Predictions of a model fitted to DFT for materials that may not exist (not calculations).

Formula; Symmetry; Functional; Estimated derivative of the band gap with respect to ln V [eV]
Ga2In2CaSeS5; #148; ML-r2SCAN+rVV10; -1.8